Rough figures, taken from calculations and perturbed at random

{"formula": "w-AlN", "case": "Li–H complex (Li_{Al}–H_{i})", "xc": "approximate HSE06", "transition level ε(3-/1-) measured from the VBM [eV]": 5.25}
{"formula": "diamond cubic Si", "case": "Se–Cl complex (Se_{Si}–Cl_{i})", "xc": "approximate HSE06", "transition level ε(0/1+) measured from the VBM [eV]": 1.34}
{"formula": "zincblende Si0.5Ge0.5", "case": "vacancy–O complex (Vac_{Ge}–O_{i}), an ordered alloy", "xc": "approximate HSE06", "remark": "the host may rearrange around v_Ge–O_i(-1); v_Ge–O_i(-2) can rearrange into a lower defect; the host may rearrange around v_Ge–O_i(-2); v_Ge–O_i can rearrange into a lower defect", "transition level ε(2-/1-) measured from the VBM [eV]": 1.07}
{"formula": "monoclinic ZrO2", "case": "F–N complex (F_{O}–N_{O})", "xc": "approximate HSE06", "remark": "F_O–N_O(+5) may not be converged", "transition level ε(3+/5+) measured from the VBM [eV]": 1.06}
{"formula": "4H-SiC", "sg": "P63mc", "case": "S on C's site", "xc": "approximate HSE06", "transition level ε(0/1+) measured from the VBM [eV]": 2.84}
{"formula": "wurtzite GaN", "sg": "P63mc", "case": "In on Ga's site next to a vacancy of N", "xc": "approximate HSE06", "transition level ε(1+/2+) measured from the VBM [eV]": -0.05}
{"formula": "monoclinic HfO2", "sg": "P21/c", "case": "Ti on Hf's site next to a vacancy of Hf", "xc": "approximate HSE06", "remark": "the host may rearrange around Ti_Hf–v_Hf(0); the host may rearrange around Ti_Hf–v_Hf(-1); Ti_Hf–v_Hf can rearrange into a lower defect", "acceptor ionization energy (1-/0) [eV]": 1.91}
{"formula": "rutile GeO2", "case": "Al replacing Ge (Al_{Ge})", "xc": "approximate HSE06", "acceptor ionization energy (1-/0) [eV]": 0.42}